Estimated by a model fitted to DFT

crystal & theory & remark & work of separation [J/m²] \\
\hline
Ni$_{2}$Ge(100) grown on Ti$_{2}$GaN(0001) & ML-predicted r2SCAN+rVV10 & - & 4.33 \\
TaS$_{3}$(10$\bar{2}$) grown on NiSi(001) & ML-predicted r2SCAN+rVV10 & - & 1.35 \\
Ta$_{2}$Ni(110) grown on CaPdF$_{6}$(01$\bar{1}$2) & ML-predicted r2SCAN+rVV10 & this method failed a lab check: work of separation & 6.27 \\
TiC(100) grown on Hf$_{3}$AlN(010) & ML-predicted r2SCAN+rVV10 & - & 3.74 \\
HfTe$_{5}$(010) grown on SnTe(111) & ML-predicted r2SCAN+rVV10 & this method failed a lab check: work of separation & 0.27 \\
Ag$_{3}$Sn(001) grown on ZnSnSb$_{2}$(110) & ML-predicted r2SCAN+rVV10 & this method failed a lab check: work of separation & 0.92 \\
film of Ni(001) on MgB-terminated aluminium diboride-type MgB$_{2}$(10$\bar{1}$4) & ML-predicted r2SCAN+rVV10 & this method has passed no lab check, and failed one on pairs that react & 3.67 \\
Hf$_{5}$Ge$_{3}$(10$\bar{1}$1) grown on BaTe$_{3}$(101) & ML-predicted r2SCAN+rVV10 & this method failed a lab check: work of separation & 2.36 \\
BaMg$_{2}$As$_{2}$(0001) grown on Mg$_{3}$Sb$_{2}$(0001) & ML-predicted r2SCAN+rVV10 & - & 1.51 \\
GaAs(111)B grown on K$_{2}$PdCl$_{4}$(100) & ML-predicted r2SCAN+rVV10 & - & 0.23 \\
Cmcm CaAg(010) on Pnnm RuSb2(110) & ML-predicted r2SCAN+rVV10 & this method failed a lab check: work of separation & 1.6 \\
PtSn$_{2}$(110) grown on Ba$_{3}$V$_{2}$O$_{8}$(01$\bar{1}$2) & ML-predicted r2SCAN+rVV10 & this method failed a lab check: work of separation & 0.53 \\
Bi(01$\bar{1}$2) grown on CrB(111) & ML-predicted r2SCAN+rVV10 & - & 1.8 \\
TiGa$_{3}$(112) grown on Zr$_{9}$S$_{2}$(101) & ML-predicted r2SCAN+rVV10 & - & 3.16 \\
film of TiAl(101) on wolframite-type InTaO$_{4}$($\bar{1}$11) & ML-predicted r2SCAN+rVV10 & this method failed a lab check: a work of adhesion's change between two substrates & 2.18 \\
I41/a CaWO4(112) on Fm-3m CdF2(111) & ML-predicted r2SCAN+rVV10 & - & 1.12 \\